Rough figures, taken from calculations and perturbed at random.

Approximate DFT-HSE06 puts the band offset shift (GaP − Si) for the GaP/Si(001) heterojunction with Mg replacing an interfacial Si atom (sheet concentration of 1.69×10¹⁴ atoms/cm²) at 0.48 eV.
The entry for a N_O-F_O pair in anatase (titanium dioxide) records the approximate DFT-HSE06 metastable (5+/4+) level's depth below the conduction band minimum as 1.35 eV.
When a V_P-N_P pair in zinc-blende indium phosphide is treated with approximate DFT-HSE06, the (1+/1-) level's depth below the conduction band minimum is 0.43 eV.
Next is the Ru (10-15) GB with C_i (site 1) + C_i (site 3) + O_Ru (tight site), where approximate r²SCAN (Ansatz, on a learned potential's structure, grain ang: 15, mesh ang: 48, relaxed ang: 10) puts the E_seg per defect at about -1.5 eV.
[approximate DFT-r2SCAN] The migration energy barrier along the [0 0 1] direction for Ti migration by the interstitial mechanism in GeO2 (P42/mnm, rutile, charge +4) (remark: In r2SCAN a form with the displaced host atom further from the guest, or the host further rearranged, lies up to 0.3 eV below the lowest compact form) is 1.1 eV.
The table lists the approximate DFT-r2SCAN upper bound on the migration barrier in the (2 0 -1) plane for interstitial Zn (Zn_i) diffusion in gallium oxide (Ga2O3) (C2/m, β-phase, charge state +2) as 1.5 eV.
We report the approximate DFT-HSE06 energy difference ΔE for Si-site substitution in the first Si atomic layer, measured from the main interface site for Sn in place of Ge or Si at the interface of Si0.5Ge0.5 on Si(110) (1.19×10¹⁴ per cm²) (remark: the alloy is an ordered stand-in) as 0.0 eV.
The predicted ΔEm for 3D migration for diffusion of Ta-site Mo via Ta vacancies in tantalum (Ta) (Im-3m, bcc), using approximate DFT-r2SCAN, is about 1.04 eV.
When a N_C-N_C pair in diamond (carbon) is treated with approximate DFT-r2SCAN, the binding energy for N_C^× + N_C^• -> (N_C-N_C)^• (> 0 is attractive) is 1.89 eV.
Estimated ΔE_seg (In0.5Ga0.5P bulk → interface) for Mn incorporated on Ga or In sites at the In0.5Ga0.5P/GaAs(001) heterojunction interface (sheet concentration of 1.56×10¹⁴ atoms/cm²) (approximate DFT-HSE06): about -0.09 eV.
In approximate r²SCAN (VASP, relaxed), the segregation energy E_seg from the bulk associated with Sn for Si in plane 5 (site 1, with 4 Si as neighbours) at a contact of amorphous Ti0.50Si0.50 on Si, sample 1 is about 0.21 eV.
Applied to a Σ7(123) grain boundary in Mo with S in hole 2, approximate r²SCAN (Ansatz, on a learned potential's structure, mesh ang: 32) gives the E_seg per defect as -2.90 eV.
